Predictions of a model fitted to DFT for real and hypothetical materials (not calculations).

We ran an ML model of a dielectric-dependent hybrid with spin–orbit coupling on a KNbO3/Sr0.5Pb0.5Zr0.25Sn0.75O3 heterostructure on a (001) NdScO3 substrate (remark: this method failed a lab check) and found that its CBO (Sr0.5Pb0.5Zr0.25Sn0.75O3 − KNbO3) is 1.9 eV.